Calculated results with some random noise added

Compound & Space group & Case & Method & Result \\
\hline
monoclinic ZrO₂ & No. 14 & oxygen divacancy (VO–VO) & approximate hybrid DFT (HSE06) & charge-state transition level (3+/4+) under the CBM 1.79 eV \\
4H-SiC & - & F on the C site adjacent to a C antisite on the Si site (FC–CSi) & approximate hybrid DFT (HSE06) & charge-state transition level (+/2+) under the CBM 1.14 eV \\